Values estimated by a neural network for real and hypothetical materials:

[ML-r2SCAN+rVV10] amorphous Y30Si27Al22Mg21 oxynitride with 18% N (remark: a learned potential made the glass): material density = 3.7 g/cm3
[ML-r2SCAN+rVV10] lutetium sodium titanium oxide glass (Lu0.61Na0.21Ti0.18O1.38) (remark: a learned potential made the glass): material density = 7.3 g/cm3
[ML-r2SCAN+rVV10] indium tin zirconium oxide glass (In0.65Sn0.27Zr0.08O1.675) (remark: a learned potential made the glass): material density = 6.7 g/cm3
[ML-r2SCAN+rVV10] hafnium phosphorus indium oxide glass (Hf0.47P0.28In0.25O2.015) (remark: a learned potential made the glass): material density = 6.6 g/cm3
[ML-r2SCAN+rVV10] Zr37Te5O5.8N52.2 glass (remark: a learned potential made the glass): material density = 5.5 g/cm3
[ML-r2SCAN+rVV10] (Zr0.72Ge0.17Si0.11)O2 glass (remark: a learned potential made the glass): material density = 5.0 g/cm3
[ML-r2SCAN+rVV10] amorphous As39Ba49Se12 (remark: a learned potential made the glass): material density = 5.1 g/cm3
[ML-r2SCAN+rVV10] indium aluminum tin zinc oxide glass (In0.45Al0.21Sn0.2Zn0.14O1.53) (remark: a learned potential made the glass): material density = 6.0 g/cm3
[ML-r2SCAN+rVV10] amorphous Zn45In42Sn13 oxide (remark: a learned potential made the glass): material density = 6.4 g/cm3
[ML-r2SCAN+rVV10] boron tantalum oxide glass (B0.51Ta0.49O1.99) (remark: a learned potential made the glass): material density = 5.2 g/cm3
[ML-r2SCAN+rVV10] Se-Sb-Te glass (31 at.% Sb and 31 at.% Te, balance Se) (remark: a learned potential made the glass): material density = 5.5 g/cm3
[ML-DFT (r2SCAN)] W-Fe-Al-Ni glass (21 at.% Fe, 13 at.% Al and 5 at.% Ni, balance W) (remark: a learned potential made the glass): material density = 14.8 g/cm3
[ML-r2SCAN+rVV10] La-Sr-O glass (cation ratio La:Sr = 86:14) (remark: a learned potential made the glass): material density = 5.9 g/cm3
[ML-DFT (r2SCAN)] amorphous Co69B24Ga7 (remark: a learned potential made the glass): material density = 8.2 g/cm3
[ML-r2SCAN+rVV10] Si-K-Ti-O glass (cation ratio Si:K:Ti = 81:12:7) (remark: a learned potential made the glass): material density = 2.3 g/cm3
[ML-r2SCAN+rVV10] (Te0.53Zr0.47)O2 glass (remark: a learned potential made the glass): material density = 5.3 g/cm3